Surrogate-model predictions (not first-principles results):

[ML-HSE06 on a learned potential's paths] IrAsS [No. 198], S vacancy hopping, ion charge: -2, path: the easiest: E_m = 3.42 eV